Tl<sub>4</sub>In<sub>6</sub>Hg<sub>5</sub>Te<sub>20</sub> (P-42m, #111) / ML-r2SCAN+SOC / conduction-band spin splitting Δ<sub>c</sub>: 3 meV
Tl<sub>2</sub>Ga<sub>2</sub>Sb<sub>2</sub>O<sub>7</sub> (P-3m1, #164) / ML-r2SCAN+SOC / conduction-band spin splitting Δ<sub>c</sub>: 0 meV
Sb<sub>2</sub>S<sub>3</sub> (Fdd2, #43) / ML-r2SCAN+SOC / conduction-band spin splitting Δ<sub>c</sub>: 98 meV
La<sub>6</sub>TiO<sub>8</sub>(PO<sub>4</sub>)<sub>2</sub> (C2, #5) / ML-r2SCAN+SOC / conduction-band spin splitting Δ<sub>c</sub>: 0 meV
Sr<sub>3</sub>CTe (Pnma, #62) / ML-r2SCAN+SOC / conduction-band spin splitting Δ<sub>c</sub>: 0 meV
RbCuCl<sub>2</sub> (P4/mmm, #123) / ML-r2SCAN+SOC / conduction-band spin splitting Δ<sub>c</sub>: 0 meV
Ba<sub>4</sub>Ta<sub>4</sub>Cu<sub>2</sub>WS<sub>18</sub> (Cmcm, #63) / ML-r2SCAN+SOC / conduction-band spin splitting Δ<sub>c</sub>: 0 meV
Ag<sub>2</sub>GaScTe<sub>4</sub> (I-4, #82) / ML-r2SCAN+SOC / conduction-band spin splitting Δ<sub>c</sub>: 0 meV
Fr3K4RbCe4F24 (Cm) / ML-r2SCAN+SOC / conduction-band spin splitting Δ<sub>c</sub>: 1 meV
NaAgAt2 (P3m1) / ML-r2SCAN+SOC / conduction-band spin splitting Δ<sub>c</sub>: 10 meV
Ta3Pt4Sb4 (I-42m) / ML-r2SCAN+SOC / conduction-band spin splitting Δ<sub>c</sub>: 3 meV
KSrSbS4 (P21/m) / ML-r2SCAN+SOC / conduction-band spin splitting Δ<sub>c</sub>: 0 meV
Ag<sub>3</sub>WO<sub>3</sub>F<sub>3</sub> (R3, #146) / ML-r2SCAN+SOC / conduction-band spin splitting Δ<sub>c</sub>: 0 meV
TmCuSe2 (P-421m) / ML-r2SCAN+SOC / conduction-band spin splitting Δ<sub>c</sub>: 0 meV
K<sub>2</sub>HgSnSe<sub>4</sub> (Aea2, #41) / ML-r2SCAN+SOC / conduction-band spin splitting Δ<sub>c</sub>: 0 meV
LiCuAl2Se4 (I-4) / ML-r2SCAN+SOC / conduction-band spin splitting Δ<sub>c</sub>: 0 meV
Li<sub>8</sub>TlBi<sub>2</sub>GaO<sub>12</sub> (P2, #3) / ML-r2SCAN+SOC / conduction-band spin splitting Δ<sub>c</sub>: 0 meV
FeZr<sub>6</sub>Cl<sub>14</sub> (Cmce, #64) / ML-r2SCAN+SOC / conduction-band spin splitting Δ<sub>c</sub>: 0 meV
Bi2Te3 (R-3c) / ML-r2SCAN+SOC / conduction-band spin splitting Δ<sub>c</sub>: 0 meV
BeH<sub>19</sub>C<sub>12</sub>Br<sub>3</sub> (R3m, #160) / ML-r2SCAN+SOC / conduction-band spin splitting Δ<sub>c</sub>: 0 meV
SrSn(PO<sub>4</sub>)<sub>2</sub> (P-3, #147) / ML-r2SCAN+SOC / conduction-band spin splitting Δ<sub>c</sub>: 0 meV
Sn<sub>9</sub>H<sub>9</sub>ScO<sub>2</sub> (P-1, #2) / ML-r2SCAN+SOC / conduction-band spin splitting Δ<sub>c</sub>: 0 meV
AcI<sub>2</sub>Cl (Cmcm, #63) / ML-r2SCAN+SOC / conduction-band spin splitting Δ<sub>c</sub>: 0 meV
Na<sub>2</sub>PbMgF<sub>8</sub> (Cmmm, #65) / ML-r2SCAN+SOC / conduction-band spin splitting Δ<sub>c</sub>: 0 meV
SrZr(BO<sub>3</sub>)<sub>2</sub> (R-3, #148) / ML-r2SCAN+SOC / conduction-band spin splitting Δ<sub>c</sub>: 0 meV
CaTaF<sub>7</sub> (P-6m2, #187) / ML-r2SCAN+SOC / conduction-band spin splitting Δ<sub>c</sub>: 0 meV
Mg<sub>10</sub>Sc<sub>2</sub>Te<sub>5</sub>Se<sub>8</sub> (P2<sub>1</sub>/m, #11) / ML-r2SCAN+SOC / conduction-band spin splitting Δ<sub>c</sub>: 0 meV
SrSnTeO<sub>6</sub> (P-31c, #163) / ML-r2SCAN+SOC / conduction-band spin splitting Δ<sub>c</sub>: 0 meV
TaHTe<sub>2</sub> (R3m, #160) / ML-r2SCAN+SOC / conduction-band spin splitting Δ<sub>c</sub>: 93 meV
LiGa<sub>3</sub>SiSe<sub>7</sub> (P6<sub>3</sub>, #173) / ML-r2SCAN+SOC / conduction-band spin splitting Δ<sub>c</sub>: 0 meV
C<sub>14</sub>H<sub>15</sub>ClGd<sub>4</sub>O (P-1, #2) / ML-r2SCAN+SOC / conduction-band spin splitting Δ<sub>c</sub>: 0 meV
H<sub>3</sub>P<sub>7</sub>O<sub>9</sub> (P-1, #2) / ML-r2SCAN+SOC / conduction-band spin splitting Δ<sub>c</sub>: 0 meV